Surrogate-model predictions for known or invented materials (not first-principles results):

Task: estimate the ML model of a learned potential result for amorphous Si88La12 oxide.
Answer: mass density 2.66 g/cc

Task: estimate the ML-r2SCAN meta-GGA result for Bi3 Ca2 O12 Pt2 Y1 (R3, No. 146).
Answer: ε(0) 26.9

Q: What does ML-r2SCAN meta-GGA give for C3 K2 Na3 (I4/mmm, No. 139)?
A: The predicted band gap is 0.00 eV.

Task: estimate the ML-r2SCAN meta-GGA result for C1 Mg8 Nb1 O7 P4 Ti3 (P3m1, No. 156).
Answer: predicted band gap 0.00 eV

Task: estimate the ML-r2SCAN+rVV10 result for melt-quenched amorphous La₂O₃-ZrO₂-PbO (35.1 mol% ZrO₂ and 12.2 mol% PbO, balance La₂O₃) (remark: a learned potential made the glass).
Answer: mass density 6.28 g/cc

Task: estimate the ML-r2SCAN+rVV10 result for a stack of two PdSeI₂ monolayers (remark: this method failed a lab check).
Answer: work of adhesion 0.291 J/m^2

Task: estimate the ML-HSE06 hybrid DFT result for the (101) surface of Sc2 Se5 (I4/m, No. 87) (from the bulk band edges).
Answer: E_vac − E_VBM 5.84 eV

Q: What does ML-r2SCAN meta-GGA give for Ba1 Ca1 Ge2 Sn2 (P3̄m1, No. 164)?
A: The bulk elastic modulus is 42.8 GPa.

Task: estimate the ML-r2SCAN with HSE06 band edges result for the interface between PdTe₂ and ZnSe (001) (remark: this method failed a lab check).
Answer: φBn 1.66 eV

Task: estimate the ML-r2SCAN+rVV10 result for In (101)/1L-TiS₃.
Answer: unrelaxed work of adhesion 0.51 J/m^2

Task: estimate the ML-r2SCAN with HSE06 band edges result for the interface between NiAl and AlGaN₂ (0001̄) (remark: this method failed a lab check).
Answer: φBn 1.38 eV

Q: What does ML-r2SCAN+rVV10 give for Bi2Te2S (R-3m)?
A: The isotopically pure average lattice thermal conductivity at 300 K (r2SCAN, BTE) is 2.03 W m-1 K-1.

Task: estimate the ML-HSE06 hybrid DFT result for C₁₁H₈N₂ (Cc, No. 9).
Answer: ε_inf 3.14

Task: estimate the ML-r2SCAN and r2SCAN+rVV10 result for diindium pentatelluride (C2/m, No. 12).
Answer: ε(0) 34.1

Task: estimate the ML-r2SCAN with HSE06 band edges result for a Ge-on-Fe antisite defect (Ge_{Fe}) in Fe1 Ge2 O7 Sm1 (P2₁/c, No. 14) (optimal growth conditions for forming the defect) (remark: further charges may be stable).
Answer: defect formation energy with EF halfway between the VBM and CBM 0.24 eV

Q: What does ML-r2SCAN meta-GGA give for Y2Ni16Sc (R3m)?
A: The ωp is 2.81 eV.

Task: estimate the ML-r2SCAN meta-GGA result for the (001) surface of TiSn2 (I41/amd).
Answer: vacuum work function 4.13 eV

Task: estimate the ML-r2SCAN+rVV10 result for the (100) surface of Al2Se3 (P21/c).
Answer: specific surface energy 0.18 J/m^2

Task: estimate the ML-r2SCAN meta-GGA result for Ba3 Mg3 Ni6 O21 W1 (C2/c, No. 15).
Answer: ε(0) 13.2

Task: estimate the ML-r2SCAN with HSE06 band edges result for interstitial C in C20H18O8 (P-1) (remark: further charges may be stable).
Answer: E(0/−1) - E_VBM 2.76 eV

Q: What does ML-r2SCAN meta-GGA give for Sc4WRh5 (I4/mmm)?
A: The ωp is 3.99 eV.

Task: estimate the ML-r2SCAN+rVV10 with HSE06 band edges result for a Se vacancy (V_{Se}) in In1 Se6 Y3 (Cmc2₁, No. 36) (optimal growth conditions for forming the defect) (remark: further charges may be stable).
Answer: defect formation energy with EF halfway between the VBM and CBM 1.55 eV

Q: What does ML-r2SCAN meta-GGA give for TiTaP2 (R-3m)?
A: The predicted band gap is 0.00 eV.

Task: estimate the ML-HSE06 on a learned potential's paths result for migration of the Sr vacancy in Hf1 O4 Sr2 (I4/mmm, No. 139) (ion charge: 2, path: the easiest).
Answer: diffusion barrier 1.32 eV